Calculated results with some random noise added

Calculations on the C_O-Ti_Hf complex in HfO2 (Pca21) with approximate HSE06 yield a binding energy (positive if they attract) (C_O(+2) + Ti_Hf(0) → C_O–Ti_Hf(+2)) of 1.98 eV.